Values estimated by a neural network for known or invented materials

Task: estimate the ML model of a dielectric-dependent hybrid + spin-orbit coupling result for β-Al1.5Ga0.5O3/β-In0.25Ga1.75O3, strained to β-Ga2O3 (001) (remark: this method failed a lab check).
Answer: hole barrier from β-Al1.5Ga0.5O3 into β-In0.25Ga1.75O3 -0.3 eV

Task: estimate the ML-r2SCAN result for the (01-18) surface plane of LaRhAs2 in R-3m.
Answer: work function φ 3.7 eV

Q: What does ML-HSE06 give for In3SnNb12O36 in P1?
A: The predicted band gap is 1.3 eV.

Q: What does ML-r2SCAN+rVV10 give for a neutral O vacancy in LaNb3O6 in P6322 (O-rich)?
A: The E_f is 5.9 eV.